{"formula": "GeSiSe4", "sg": "Cmc21", "case": "at 300 K", "xc": "ML-r2SCAN", "isotopically pure lattice thermal conductivity [W/(m K)]": 4.1}
{"formula": "rhombohedral GeSb₂Te₄(0001)/monoclinic HfO₂(11-1)", "xc": "ML-r2SCAN+rVV10", "remark": "this method failed a lab check", "work of separation [J/m²]": 0.35}
{"formula": "amorphous B-Si-Mg-O (cation ratio B:Si:Mg = 55:28:17)", "xc": "ML-r2SCAN+rVV10", "remark": "a learned potential made the glass", "density [g/cm³]": 2.16}
{"formula": "amorphous Nb-Zr-Zn-Sc-O (cation ratio Nb:Zr:Zn:Sc = 53:26:12:9)", "xc": "ML-r2SCAN+rVV10", "remark": "a learned potential made the glass", "density [g/cm³]": 4.87}